Estimated by a model fitted to DFT

According to ML-estimated r²SCAN+rVV10, Pm-3m LaPb3 (110) on top of Cmcm ScGe (010) has a work of separation of 1.28 J/m².

According to ML-estimated r²SCAN+rVV10, Rh(001) on MgF2(101) (rutile structure) (remark: this method failed a lab check: a work of adhesion's change between two substrates) has a work of separation of 0.75 J/m².

At the ML-estimated r²SCAN+rVV10 level, P-3m1 SnSe2 (0001) on top of Fmmm Rb2P3 (111) shows a work of separation of 0.57 J/m².

According to ML-estimated r²SCAN+rVV10, Pm-3m YAg (100) on top of Pnma SrNbO3 (101) has a work of separation of 2.25 J/m².

According to ML-estimated r²SCAN+rVV10, Cmcm SrSn(010) on I4/mmm Gd2BiO2(103) has a work of separation of 0.9 J/m².

According to ML-estimated r²SCAN+rVV10, I4/mcm Zr2Si (211) on top of Fm-3m GeTe (111) (remark: this method failed a lab check: work of separation) has a work of separation of 1.93 J/m².

At the ML-estimated r²SCAN+rVV10 level, P4/mmm TaRu (101) on top of R-3m NaTmS2 (10-14) (remark: this method failed a lab check: work of separation) shows a work of separation of 1.8 J/m².

At the ML-estimated r²SCAN+rVV10 level, I4/mmm HfH2 (101) on top of P-3m1 Sc2C (01-11) shows a work of separation of 1.95 J/m².

According to ML-estimated r²SCAN+rVV10, Pnma Sr2Si (001) on top of P6_3mc BeO (10-10) has a work of separation of 0.91 J/m².

According to ML-estimated r²SCAN+rVV10, P63/mmc Tc(0001) on Fm-3m CaO(100) (remark: this method failed a lab check: work of separation) has a work of separation of 1.18 J/m².

At the ML-estimated r²SCAN+rVV10 level, Fm-3m Ir (110) on top of Im-3m Fe (110) shows a work of separation of 5.12 J/m².

At the ML-estimated r²SCAN+rVV10 level, Fd-3m LaMg2 (100) on top of P4/mmm MnAl (001) shows a work of separation of 2.63 J/m².

According to ML-estimated r²SCAN+rVV10, Cmcm LaRh (010) on top of P4_2/mnm V8N (110) has a work of separation of 2.69 J/m².

At the ML-estimated r²SCAN+rVV10 level, I-42d AgAlS2 (110) on top of I-42m Cu2HgGeS4 (110) shows a work of separation of 0.98 J/m².

According to ML-estimated r²SCAN+rVV10, Fm-3m Ni (100) on top of Ibam Ti6Ge5 (010) has a work of separation of 4.02 J/m².

At the ML-estimated r²SCAN+rVV10 level, P6_3mc AlN (10-10) on top of Fm-3m Tl2PtCl6 (100) shows a work of separation of 0.55 J/m².

At the ML-estimated r²SCAN+rVV10 level, Pm-3m KZnF3 (100) on top of Fm-3m BaO (100) shows a work of separation of 1.95 J/m².

According to ML-estimated r²SCAN+rVV10, P6/mmm YSi2 (11-20) on top of P6_3/mmc Mg (10-10) has a work of separation of 1.26 J/m².

At the ML-estimated r²SCAN+rVV10 level, P6/mmm YCu5(0001) on R-3m B(10-11) (remark: this method failed a lab check: work of separation) shows a work of separation of 4.01 J/m².

According to ML-estimated r²SCAN+rVV10, P42/mnm MoO2(001) on Pnma SrGd2O4(001) (remark: this method failed a lab check: work of separation) has a work of separation of 1.85 J/m².

At the ML-estimated r²SCAN+rVV10 level, Cmcm Y3Ge4(001) on P4/mmm Ba2Nb5O9(001) shows a work of separation of 1.46 J/m².

According to ML-estimated r²SCAN+rVV10, Im-3m Cs (110) on top of R-3m KSmS2 (10-14) (remark: this method failed a lab check: work of separation) has a work of separation of 0.43 J/m².

At the ML-estimated r²SCAN+rVV10 level, Pm-3m ThRh3 (111) on top of P-6m2 MoC (10-10) shows a work of separation of 4.3 J/m².

At the ML-estimated r²SCAN+rVV10 level, Fd-3m C (111) on top of R-3m RbLuS2 (10-14) shows a work of separation of 1.46 J/m².

At the ML-estimated r²SCAN+rVV10 level, an Au (111) coating on LiGaO2 (010) (remark: this method failed a lab check: a work of adhesion's change between two substrates) shows a work of separation of 0.85 J/m².

According to ML-estimated r²SCAN+rVV10, Fm-3m Co2FeAl (110) on top of P-3m1 Mg3Sb2 (0001) (remark: this method failed a lab check: work of separation) has a work of separation of 1.66 J/m².

At the ML-estimated r²SCAN+rVV10 level, P6_3/mmc BN (0001) on top of Fm-3m NaI (100) shows a work of separation of 0.23 J/m².

According to ML-estimated r²SCAN+rVV10, P4_12_12 Ti5Si4 (101) on top of Im-3m Li (100) has a work of separation of 2 J/m².

According to ML-estimated r²SCAN+rVV10, Fm-3m Pb (100) on top of Fm-3m Ca (100) has a work of separation of 1.36 J/m².

At the ML-estimated r²SCAN+rVV10 level, P63/mmc Pm(0001) on Pmmn Cu3Al(001) shows a work of separation of 2.85 J/m².

At the ML-estimated r²SCAN+rVV10 level, Fm-3m Pb (100) on top of R-3m BaTiF6 (10-10) (remark: this method failed a lab check: work of separation) shows a work of separation of 0.24 J/m².

At the ML-estimated r²SCAN+rVV10 level, Fm-3m Ag (100) on top of P-31m BaSb2O6 (10-12) (remark: this method failed a lab check: work of separation) shows a work of separation of 1.02 J/m².